Estimated by a model fitted to DFT

We ran estimated r2SCAN+rVV10 on orthorhombic Ba2ZnSb2(010) with an orthorhombic Nb2B3(010) overlayer (remark: this method failed a lab check: work of separation) and found that its work of separation is 1.42 J/m². We ran estimated r2SCAN+rVV10 on rhombohedral MgPdF6(01-12) with a hexagonal Ti2GaC(0001) overlayer (remark: this method failed a lab check: work of separation) and found that its work of separation is 8.04 J/m². We ran estimated r2SCAN+rVV10 on the TiAl(101)/rock salt-structured BaO(110) interface (remark: this method failed a lab check: a work of adhesion's change between two substrates) and found that its work of separation is 1.52 J/m². We ran estimated r2SCAN+rVV10 on hexagonal perovskite Ba5Nb4O15(0001) with a cubic YPt3(100) overlayer (remark: this method failed a lab check: work of separation) and found that its work of separation is 1.03 J/m². We ran estimated r2SCAN+rVV10 on Pnnm Pd2B(101) on Fm-3m YH2(110) and found that its work of separation is 2.75 J/m². When hexagonal ZrB2(0001) with a trigonal Sc2C(0001) overlayer is calculated with estimated r2SCAN+rVV10, the work of separation is 6.62 J/m². We ran estimated r2SCAN+rVV10 on C15 ZrW2(110) with a cubic ZrRu(110) overlayer and found that its work of separation is 4.72 J/m². When cubic CdS(111)A with an orthorhombic SrCaGe(001) overlayer is calculated with estimated r2SCAN+rVV10, the work of separation is 1.44 J/m². When Sc(0001) on VSi-ended V3Si(001) (A15 structure) is calculated with estimated r2SCAN+rVV10 (remark: this method has passed no lab check, and failed one on pairs that react), the work of separation is 3.76 J/m². We ran estimated r2SCAN+rVV10 on cubic Li2S(111) with an orthorhombic RuB2(100) overlayer (remark: this method failed a lab check: work of separation) and found that its work of separation is 0.83 J/m². We ran estimated r2SCAN+rVV10 on the W(110)/HfO2(101) (tetragonal zirconia type) interface (remark: this method failed a lab check: a work of adhesion's change between two substrates) and found that its work of separation is 1.8 J/m². When cubic TmMg(100) with a hexagonal MoN(10-10) overlayer is calculated with estimated r2SCAN+rVV10, the work of separation is 3.64 J/m². When rock-salt KH(100) with a tetragonal LaCuOSe(101) overlayer is calculated with estimated r2SCAN+rVV10, the work of separation is 0.65 J/m². When Ce(111) on NaF(110) (rock salt structure) is calculated with estimated r2SCAN+rVV10 (remark: this method failed a lab check: a work of adhesion's change between two substrates), the work of separation is 0.88 J/m². When the Be(0001)/rock salt-structured ScN(001) interface is calculated with estimated r2SCAN+rVV10 (remark: this method failed its lab check), the work of separation is 1.35 J/m². When hexagonal Mg(10-10) with an orthorhombic ZrSi(010) overlayer is calculated with estimated r2SCAN+rVV10, the work of separation is 1.88 J/m². When Fm-3m YSe(100) on Pm-3m CsPbF3(110) is calculated with estimated r2SCAN+rVV10 (remark: this method failed a lab check: work of separation), the work of separation is 0.9 J/m². When cubic LaPb3(110) with a fcc Ag(100) overlayer is calculated with estimated r2SCAN+rVV10, the work of separation is 1.44 J/m². We ran estimated r2SCAN+rVV10 on tetragonal Ta2Si(101) with an orthorhombic CoB(110) overlayer and found that its work of separation is 5.21 J/m². When cubic SiGe(110) with a cubic Ag2O(110) overlayer is calculated with estimated r2SCAN+rVV10, the work of separation is 2.72 J/m². We ran estimated r2SCAN+rVV10 on monoclinic SrBi2O4(100) with a pyrochlore Bi2Ir2O7(110) overlayer (remark: this method failed a lab check: work of separation) and found that its work of separation is 0.62 J/m². We ran estimated r2SCAN+rVV10 on orthorhombic PdSe2(001) with a cubic VH2(110) overlayer (remark: this method failed a lab check: work of separation) and found that its work of separation is 1.33 J/m². We ran estimated r2SCAN+rVV10 on cubic ScSe(100) with an orthorhombic Fe3C(110) overlayer and found that its work of separation is 2.12 J/m². When Mg(0001) on TaSi2(11−21) (C40 structure) is calculated with estimated r2SCAN+rVV10 (remark: this method has passed no lab check, and failed one on pairs that react), the work of separation is 2.04 J/m².